Q: What does ML-r²SCAN+U give for the (100) surface of BiVO4 (I41md)?
A: The ionization potential is 6.8 eV.

Q: What does ML-r²SCAN give for Sr3Te2S(10-12) (P-3m1)?
A: The ionization potential is 4.5 eV.

Task: estimate the ML-r²SCAN result for Rb2ZnGeTe4(110) (I-42m).
Answer: ionization potential 3.1 eV

Q: What does ML-r²SCAN give for Li3PSe2S2(110) (Pmn21)?
A: The ionization potential is 5.8 eV.

Q: What does ML-r²SCAN+rVV10 give for CsLaGeSe4(001) (P21)?
A: The ionization potential is 3.9 eV.

Task: estimate the ML-r²SCAN result for La3Sb5O12(10-1) (P21/m).
Answer: ionization potential 5.3 eV

Q: What does ML-r²SCAN give for the (111) surface of CuSe6Br2 (P-1)?
A: The ionization potential is 5.7 eV.

Task: estimate the ML-r²SCAN result for the (11-2) surface of HfSeO5 (C2/c).
Answer: ionization potential 7.7 eV

Q: What does ML-r²SCAN+rVV10 give for TlRhGeS4(0001) (R-3)?
A: The ionization potential is 5.2 eV.

Task: estimate the ML-r²SCAN result for SrScAlTiO6(10-1) (P21/c).
Answer: ionization potential 6.2 eV

Task: estimate the ML-r²SCAN+rVV10 result for Re2P5(1-11) (P-1).
Answer: ionization potential 5.2 eV

Task: estimate the ML-r²SCAN+U+rVV10 result for the (01-1) surface of Al2Cr3O12 (P-1).
Answer: ionization potential 8.3 eV

Task: estimate the ML-r²SCAN result for K6U2Mo4O21(1-10) (P-1).
Answer: ionization potential 6.1 eV

Q: What does ML-r²SCAN+rVV10 give for LiYTe2(10-10) (P63/mmc)?
A: The ionization potential is 5.1 eV.

Q: What does ML-r²SCAN+rVV10 give for the (100) surface of C9H3DyO6 (P4322) (remark: 4f levels left out)?
A: The ionization potential is 6.7 eV.

Q: What does ML-r²SCAN give for Li2CaO2(10-11) (P63/mmc)?
A: The ionization potential is 3.7 eV.

Task: estimate the ML-r²SCAN+U result for the (11-23) facet of NiTa2O6 (nickel tantalate) (R3).
Answer: ionization potential 7.1 eV

Task: estimate the ML-r²SCAN+rVV10 result for the (111) surface of TlP (P212121).
Answer: ionization potential 4.3 eV

Q: What does ML-r²SCAN+rVV10 give for PaSe2(0001) (P-3m1)?
A: The ionization potential is 5.2 eV.

Task: estimate the ML-r²SCAN+rVV10 result for C17H12N2O3(102) (C2).
Answer: ionization potential 5.4 eV

Task: estimate the ML-r²SCAN+rVV10 result for Bi2ZnS4(10-11) (R-3m).
Answer: ionization potential 5.6 eV

Task: estimate the ML-r²SCAN+rVV10 result for Cs2AgNbO4(001) (Fddd).
Answer: ionization potential 4.4 eV

Q: What does ML-r²SCAN give for Tl2SiSe3(010) (P-1)?
A: The ionization potential is 5.0 eV.

Task: estimate the ML-r²SCAN result for Li6O(AsO4)Br(100) (P21).
Answer: ionization potential 6.3 eV